Sr2Rh2Na (C2/c, No. 15)
functional: ML-r2SCAN
solar absorptivity of the opaque material: 50 %